Predictions of a model fitted to DFT for possibly hypothetical materials (not first-principles results):

In0.3125Al0.6875P/Al0.6875Ga0.3125As on GaAs(001)
functional: ML-HSE06 + SOC
remark: this method failed a lab check
electron barrier from In$_{0.3125}$Al$_{0.6875}$P into Al$_{0.6875}$Ga$_{0.3125}$As: 0.30 eV

In0.3125Ga0.6875As/ZnTe on InP(110)
functional: ML-HSE06 + SOC
remark: this method failed a lab check
electron barrier from In$_{0.3125}$Ga$_{0.6875}$As into ZnTe: 1.36 eV

GaP$_{0.125}$As$_{0.875}$–Zn$_{0.4375}$Cd$_{0.5625}$S$_{0.4375}$Se$_{0.5625}$ heterointerface, coherently strained to (001)-oriented GaSb
functional: ML-HSE06 + SOC
remark: this method failed a lab check
electron barrier from GaAs$_{0.875}$P$_{0.125}$ into Zn$_{0.4375}$Cd$_{0.5625}$S$_{0.4375}$Se$_{0.5625}$: 0.21 eV

In$_{0.0625}$Al$_{0.9375}$As$_{0.3125}$Sb$_{0.6875}$–In$_{0.125}$Ga$_{0.875}$As$_{0.6875}$P$_{0.3125}$ heterointerface, coherently strained to (001)-oriented InP
functional: ML-HSE06 + SOC
remark: this method failed a lab check
electron barrier from In$_{0.0625}$Al$_{0.9375}$As$_{0.3125}$Sb$_{0.6875}$ into In$_{0.125}$Ga$_{0.875}$As$_{0.6875}$P$_{0.3125}$: -0.60 eV

Ga$_{0.3125}$In$_{0.6875}$As–Ga$_{0.75}$In$_{0.25}$As heterointerface, coherently strained to (110)-oriented AlP$_{0.8125}$Sb$_{0.1875}$
functional: ML-HSE06 + SOC
remark: this method failed a lab check
electron barrier from In$_{0.6875}$Ga$_{0.3125}$As into In$_{0.25}$Ga$_{0.75}$As: 0.30 eV

In$_{0.0625}$Al$_{0.9375}$As$_{0.3125}$Sb$_{0.6875}$–Al$_{0.0625}$In$_{0.9375}$As heterointerface, coherently strained to (110)-oriented InP
functional: ML-HSE06 + SOC
remark: this method failed a lab check
electron barrier from In$_{0.0625}$Al$_{0.9375}$As$_{0.3125}$Sb$_{0.6875}$ into In$_{0.9375}$Al$_{0.0625}$As: -0.79 eV

Ge$_{0.84375}$Si$_{0.15625}$–Ge$_{0.96875}$Si$_{0.03125}$ heterointerface, coherently strained to (001)-oriented Si$_{0.25}$Ge$_{0.75}$
functional: ML-HSE06 + SOC
remark: this method failed a lab check
electron barrier from Si$_{0.15625}$Ge$_{0.84375}$ into Si$_{0.03125}$Ge$_{0.96875}$: -0.02 eV

GaAs–In$_{0.8125}$Al$_{0.1875}$As$_{0.6875}$P$_{0.3125}$ heterointerface, coherently strained to (001)-oriented GaSb
functional: ML-HSE06 + SOC
remark: this method failed a lab check
electron barrier from GaAs into In$_{0.8125}$Al$_{0.1875}$As$_{0.6875}$P$_{0.3125}$: 0.19 eV

Ga$_{0.5625}$In$_{0.4375}$As–ZnTe$_{0.3125}$Se$_{0.6875}$ heterointerface, coherently strained to (110)-oriented InP
functional: ML-HSE06 + SOC
remark: this method failed a lab check
electron barrier from In$_{0.4375}$Ga$_{0.5625}$As into ZnSe$_{0.6875}$Te$_{0.3125}$: 0.59 eV

Ga$_{0.75}$Al$_{0.25}$As–Ge$_{0.28125}$Si$_{0.71875}$ heterointerface, coherently strained to (110)-oriented Ge
functional: ML-HSE06 + SOC
remark: this method failed a lab check
electron barrier from Al$_{0.25}$Ga$_{0.75}$As into Si$_{0.71875}$Ge$_{0.28125}$: -0.42 eV

GaAs–Cd$_{0.5625}$Zn$_{0.4375}$S heterointerface, coherently strained to (001)-oriented GaAs
functional: ML-HSE06 + SOC
remark: this method failed a lab check
electron barrier from GaAs into Zn$_{0.4375}$Cd$_{0.5625}$S: -0.28 eV

In0.25Al0.1875Ga0.5625N/Al0.4375Ga0.5625N on GaN(0001)
functional: ML-HSE06 + SOC
remark: this method failed a lab check
electron barrier from In$_{0.25}$Al$_{0.1875}$Ga$_{0.5625}$N into Al$_{0.4375}$Ga$_{0.5625}$N: 0.96 eV

In0.125Al0.875As0.0625P0.9375/AlAs0.4375Sb0.5625 on GaAs0.61P0.39(001)
functional: ML-HSE06 + SOC
remark: this method failed a lab check
electron barrier from In$_{0.125}$Al$_{0.875}$As$_{0.0625}$P$_{0.9375}$ into AlAs$_{0.4375}$Sb$_{0.5625}$: 0.01 eV

GaSb$_{0.6875}$As$_{0.3125}$–In$_{0.875}$Ga$_{0.125}$As$_{0.5625}$P$_{0.4375}$ heterointerface, coherently strained to (001)-oriented InP
functional: ML-HSE06 + SOC
remark: this method failed a lab check
electron barrier from GaAs$_{0.3125}$Sb$_{0.6875}$ into In$_{0.875}$Ga$_{0.125}$As$_{0.5625}$P$_{0.4375}$: -0.51 eV

Zn$_{0.9375}$Mg$_{0.0625}$O–Ga$_{0.875}$Al$_{0.125}$N heterointerface, coherently strained to (0001)-oriented GaN
functional: ML-HSE06 + SOC
remark: this method failed a lab check
electron barrier from Mg$_{0.0625}$Zn$_{0.9375}$O into Al$_{0.125}$Ga$_{0.875}$N: 0.42 eV

Zn$_{0.125}$Cd$_{0.1875}$Mg$_{0.6875}$Te–Mg$_{0.875}$Cd$_{0.125}$Te heterointerface, coherently strained to (001)-oriented CdTe
functional: ML-HSE06 + SOC
remark: this method failed a lab check
electron barrier from Zn$_{0.125}$Cd$_{0.1875}$Mg$_{0.6875}$Te into Cd$_{0.125}$Mg$_{0.875}$Te: 0.16 eV

ZnO/In0.3125Al0.25Ga0.4375N on ZnO(10−10)
functional: ML-HSE06 + SOC
remark: this method failed a lab check
electron barrier from ZnO into In$_{0.3125}$Al$_{0.25}$Ga$_{0.4375}$N: -0.16 eV

In$_{0.3125}$Ga$_{0.6875}$As$_{0.4375}$P$_{0.5625}$–Al$_{0.875}$Ga$_{0.125}$As$_{0.0625}$P$_{0.9375}$ heterointerface, coherently strained to (001)-oriented Al$_{0.25}$Ga$_{0.75}$P
functional: ML-HSE06 + SOC
remark: this method failed a lab check
electron barrier from In$_{0.3125}$Ga$_{0.6875}$As$_{0.4375}$P$_{0.5625}$ into Al$_{0.875}$Ga$_{0.125}$As$_{0.0625}$P$_{0.9375}$: -0.35 eV

Ge–In$_{0.375}$Ga$_{0.625}$As$_{0.9375}$Sb$_{0.0625}$ heterointerface, coherently strained to (001)-oriented InP
functional: ML-HSE06 + SOC
remark: this method failed a lab check
electron barrier from Ge into In$_{0.375}$Ga$_{0.625}$As$_{0.9375}$Sb$_{0.0625}$: -0.12 eV

Mg$_{0.5625}$Cd$_{0.4375}$S–Ge heterointerface, coherently strained to (001)-oriented Zn$_{0.25}$Cd$_{0.75}$S
functional: ML-HSE06 + SOC
remark: this method failed a lab check
electron barrier from Cd$_{0.4375}$Mg$_{0.5625}$S into Ge: -0.16 eV

InAs$_{0.1875}$P$_{0.3125}$Sb$_{0.5}$–In$_{0.3125}$Ga$_{0.6875}$As$_{0.3125}$Sb$_{0.6875}$ heterointerface, coherently strained to (001)-oriented AlP$_{0.1875}$Sb$_{0.8125}$
functional: ML-HSE06 + SOC
remark: this method failed a lab check
electron barrier from InAs$_{0.1875}$P$_{0.3125}$Sb$_{0.5}$ into In$_{0.3125}$Ga$_{0.6875}$As$_{0.3125}$Sb$_{0.6875}$: 0.13 eV

Ge$_{0.5}$Si$_{0.5}$–Ge$_{0.8125}$Si$_{0.1875}$ heterointerface, coherently strained to (001)-oriented Si
functional: ML-HSE06 + SOC
remark: this method failed a lab check
electron barrier from Si$_{0.5}$Ge$_{0.5}$ into Si$_{0.1875}$Ge$_{0.8125}$: 0.13 eV

In$_{0.625}$Ga$_{0.375}$As$_{0.6875}$P$_{0.3125}$–In$_{0.1875}$Al$_{0.5}$Ga$_{0.3125}$As$_{0.3125}$Sb$_{0.6875}$ heterointerface, coherently strained to (001)-oriented GaAs$_{0.25}$Sb$_{0.75}$
functional: ML-HSE06 + SOC
remark: this method failed a lab check
electron barrier from In$_{0.625}$Ga$_{0.375}$As$_{0.6875}$P$_{0.3125}$ into In$_{0.1875}$Al$_{0.5}$Ga$_{0.3125}$As$_{0.3125}$Sb$_{0.6875}$: 0.90 eV

Al$_{0.0625}$Ga$_{0.9375}$As$_{0.5625}$Sb$_{0.4375}$–Ga$_{0.0625}$Al$_{0.9375}$As heterointerface, coherently strained to (001)-oriented GaAs
functional: ML-HSE06 + SOC
remark: this method failed a lab check
electron barrier from Al$_{0.0625}$Ga$_{0.9375}$As$_{0.5625}$Sb$_{0.4375}$ into Al$_{0.9375}$Ga$_{0.0625}$As: -0.10 eV